# Values estimated by a neural network for known or invented materials

tetragonal Pd$_{2}$V$_{2}$La (space group I4/mmm) by ML-DFT (r2SCAN) -> transverse sound speed 2.0 km/s
tetragonal CuPd$_{4}$Sr$_{2}$Si$_{3}$ (space group P$\bar{4}$m2) by ML-DFT (r2SCAN) -> transverse sound speed 2.1 km/s
orthorhombic Mg$_{15}$Ho$_{8}$La$_{4}$Si$_{18}$ (space group Cmcm) by ML-DFT (r2SCAN) -> transverse sound speed 3.4 km/s
Y9Sn3As5P7 (space group Immm) by ML-DFT (r2SCAN) -> transverse sound speed 3.1 km/s
cubic CuMgY$_{4}$ (space group F$\bar{4}$3m) by ML-DFT (r2SCAN) -> transverse sound speed 2.2 km/s
triclinic Co$_{8}$Sb$_{5}$AsIrPt (space group P1) by ML-DFT (r2SCAN) -> transverse sound speed 2.5 km/s
tetragonal RhLa$_{2}$Sb$_{4}$ (space group P$\bar{4}$m2) by ML-r2SCAN+rVV10 -> transverse sound speed 2.0 km/s
orthorhombic W$_{7}$Hf (space group Fdd2) by ML-DFT (r2SCAN) -> transverse sound speed 2.7 km/s